* Be4In6O13 in Iba2, orthorhombic, (111) slab: ML-GGA-PBEsol IP 6.19 eV
* W(BO3)2 in C2/m, monoclinic, (101) slab: ML-r2SCAN+rVV10 IP 8.15 eV